Predictions of a model fitted to DFT for known or invented materials (not simulated directly).

When Sc₁₀Tb₃La₅P₁₈ (C2/m) is calculated with ML-r²SCAN+rVV10, the imaginary relative permittivity (2nk) at 633 nm is 11.7. We ran ML-DFT-r2SCAN on Zr₈Cu₉Si₁₂Pd₂Rh₆ (R-3m) and found that its reflectivity at 650 nm is 52.3 %. We ran ML-r²SCAN+rVV10 with HSE06 band edges on As vacancy in InAl3As4 (P-43m) (in the growth that favours it most) (remark: further charges may be stable) and found that its formation energy in the +1 charge state with the Fermi level at the valence band maximum is 2.06 eV. We ran ML-r²SCAN + SOC on C19H16INTe (P21) and found that its spin splitting ΔEVB is 8.81 meV.